Approximate values from a learned model

## MgCuAl3 (space group Pmma), (100) surface
ML-RPBE results
RPBE-calculated nitrogen adsorption energy ΔE_N*: -0.91 eV